1. TaCrB2 (Cmcm): ML-DFT-PBEsol bulk modulus B 308 GPa
2. junction between In0.125Al0.875Sb and In0.1875Al0.3125Ga0.5Sb, pseudomorphic on In0.1875Ga0.8125Sb(001): ML-HSE06+SOC (remark: this method failed a lab check) CBM of In0.1875Al0.3125Ga0.5Sb relative to In0.125Al0.875Sb -0.34 eV
3. amorphous Ge66Se10Te24: ML-r2SCAN with HSE06's shift (remark: a learned potential made the glass; this method failed a lab check) predicted Tauc-plot optical bandgap 0.37 eV
4. orthorhombic KO(111) grown on cubic ZnS(110): ML-r2SCAN+rVV10 (remark: this method failed a lab check) work of separation (WoS) 0.22 J m-2
5. antimony phosphate (P2_1/c): ML-DFT-r2SCAN r2SCAN high-frequency relative permittivity 3.57
6. Cu (Fm-3m), dilute La solute: ML-DFT-r2SCAN solution energy relative to the elemental solute 2.32 eV
7. (001)-oriented YCoTa surface (P4/nmm): ML-DFT-r2SCAN E_vac − EF 2.80 eV
8. TiNi5Ir6 (Immm): ML-DFT-r2SCAN predicted Eg 0.00 eV
9. Sc6Ga2C (P2/m): ML-DFT-r2SCAN E_form -0.56 eV/atom
10. CdZr3O7 (P2_1/m): ML-DFT-HSE06 ε_inf 4.28
11. MgNb6O16 (P1): ML-HSE06 with spin-orbit coupling where it matters, over all directions electron effective mass 1.42 mₑ
12. K2ZnNiF6 (P4/nmm): ML-r2SCAN+U hole effective mass mp* 2.75 mₑ
13. tetragonal AgAuF4(100) grown on spinel ZnRh2O4(111): ML-r2SCAN+rVV10 (remark: this method failed a lab check) work of separation (WoS) 1.68 J m-2
14. (112)-oriented Ba2YReO6 surface (C2/m): ML-DFT-r2SCAN Ead of S using r²SCAN -1.72 eV
15. amorphous Ge50Sb21Se18Zr11: ML-r2SCAN+rVV10 (remark: a learned potential made the glass) tensile modulus 54 GPa
16. amorphous Sn0.68Ga0.25Si0.07O1.875: ML-DFT-r2SCAN (remark: a learned potential made the glass) static dielectric constant ε0 13.3